Q: What does ML-DFT-r2SCAN give for Pt2Zn [I4/mmm]?
A: The resistivity × MFP along the best axis is 7.1 ×10⁻¹⁶ Ω m².

Q: What does ML-r2SCAN+rVV10 give for BaLa4Se6 [Cmcm]?
A: The resistivity × MFP along the best axis is 26.2 ×10⁻¹⁶ Ω m².

Task: estimate the ML-DFT-r2SCAN result for La2Mg5Al3 [P-4m2, #115].
Answer: resistivity × MFP along the best axis 22.2 ×10⁻¹⁶ Ω m²

Task: estimate the ML-DFT-r2SCAN result for GdNi3Al9 [R32, #155].
Answer: resistivity × MFP along the best axis 26.0 ×10⁻¹⁶ Ω m²

Q: What does ML-DFT-r2SCAN give for Mg6AuSn2 [P-62m, #189]?
A: The resistivity × MFP along the best axis is 11.5 ×10⁻¹⁶ Ω m².

Q: What does ML-r2SCAN+rVV10 give for IrTa3S8 [P-6m2, #187]?
A: The resistivity × MFP along the best axis is 24.1 ×10⁻¹⁶ Ω m².

Task: estimate the ML-DFT-r2SCAN result for ordered YMg1.5Zn4.5Sc5Al2 [P6_3/mmc, #194].
Answer: resistivity × MFP along the best axis 25.0 ×10⁻¹⁶ Ω m²

Q: What does ML-DFT-r2SCAN give for Zr2Co [Pnma, #62]?
A: The resistivity × MFP along the best axis is 13.7 ×10⁻¹⁶ Ω m².

Q: What does ML-DFT-r2SCAN give for Ti2NiPd5 [R3m]?
A: The resistivity × MFP along the best axis is 30.4 ×10⁻¹⁶ Ω m².

Q: What does ML-DFT-r2SCAN give for GdLaPt10Sb2 [R-3]?
A: The resistivity × MFP along the best axis is 22.1 ×10⁻¹⁶ Ω m².

Task: estimate the ML-DFT-r2SCAN result for CaRuO3 (calcium ruthenium trioxide) [P6_322, #182].
Answer: resistivity × MFP along the best axis 12.9 ×10⁻¹⁶ Ω m²

Task: estimate the ML-r2SCAN+rVV10 result for SrCuSb [P-6m2, #187].
Answer: resistivity × MFP along the best axis 82 ×10⁻¹⁶ Ω m²

Q: What does ML-DFT-r2SCAN give for Co2MoB6 [P6/mmm, #191]?
A: The resistivity × MFP along the best axis is 9.7 ×10⁻¹⁶ Ω m².

Task: estimate the ML-DFT-r2SCAN result for Sn2C [Pmma].
Answer: resistivity × MFP along the best axis 33.8 ×10⁻¹⁶ Ω m²

Q: What does ML-DFT-r2SCAN give for VCoNi2 [P4/mmm, #123]?
A: The resistivity × MFP along the best axis is 11.7 ×10⁻¹⁶ Ω m².

Q: What does ML-DFT-r2SCAN give for Au4Zn4Ge [I4/mmm, #139]?
A: The resistivity × MFP along the best axis is 10.4 ×10⁻¹⁶ Ω m².

Task: estimate the ML-DFT-r2SCAN result for YCoRhSi2 [I-4m2, #119].
Answer: resistivity × MFP along the best axis 11.4 ×10⁻¹⁶ Ω m²

Task: estimate the ML-DFT-r2SCAN result for Sr4PdCo3 [P-3m1, #164].
Answer: resistivity × MFP along the best axis 30.1 ×10⁻¹⁶ Ω m²

Task: estimate the ML-DFT-r2SCAN result for Cu2Ag4La5 [C2/m].
Answer: resistivity × MFP along the best axis 19.1 ×10⁻¹⁶ Ω m²

Task: estimate the ML-DFT-r2SCAN result for Mg14AgSi [P4/mmm, #123].
Answer: resistivity × MFP along the best axis 13.0 ×10⁻¹⁶ Ω m²

Task: estimate the ML-DFT-r2SCAN result for Ta3VMo [C2/m, #12].
Answer: resistivity × MFP along the best axis 11.4 ×10⁻¹⁶ Ω m²

Q: What does ML-DFT-r2SCAN give for Mo2Pt9Cu [P4/mmm]?
A: The resistivity × MFP along the best axis is 12.0 ×10⁻¹⁶ Ω m².

Task: estimate the ML-DFT-r2SCAN result for Sr3TaTi3O8 [Pmm2, #25].
Answer: resistivity × MFP along the best axis 27.2 ×10⁻¹⁶ Ω m²

Q: What does ML-DFT-r2SCAN give for La5Al6 [Cmmm]?
A: The resistivity × MFP along the best axis is 20.4 ×10⁻¹⁶ Ω m².

Q: What does ML-DFT-r2SCAN give for ordered In4.5Ga0.5Pd5Pt [Cm, #8]?
A: The resistivity × MFP along the best axis is 12.1 ×10⁻¹⁶ Ω m².

Task: estimate the ML-DFT-r2SCAN result for Sr2ScAl2 [Immm, #71].
Answer: resistivity × MFP along the best axis 19.8 ×10⁻¹⁶ Ω m²

Task: estimate the ML-DFT-r2SCAN result for BiPtHfO6 [P-31c].
Answer: resistivity × MFP along the best axis 29.1 ×10⁻¹⁶ Ω m²

Task: estimate the ML-DFT-r2SCAN result for Cu2NiW [Pmmn, #59].
Answer: resistivity × MFP along the best axis 8.8 ×10⁻¹⁶ Ω m²

Task: estimate the ML-DFT-r2SCAN result for Ba3Au2Al7 [R-3m].
Answer: resistivity × MFP along the best axis 15.8 ×10⁻¹⁶ Ω m²

Task: estimate the ML-DFT-r2SCAN result for Ni5GeZr2 [I4/mcm, #140].
Answer: resistivity × MFP along the best axis 17.6 ×10⁻¹⁶ Ω m²

Q: What does ML-DFT-r2SCAN give for YMnAl6Fe14 [Pmmm]?
A: The resistivity × MFP along the best axis is 14.8 ×10⁻¹⁶ Ω m².

Q: What does ML-DFT-r2SCAN give for Y2V9Co3CuSn4Ir3 [I4/mmm]?
A: The resistivity × MFP along the best axis is 19.6 ×10⁻¹⁶ Ω m².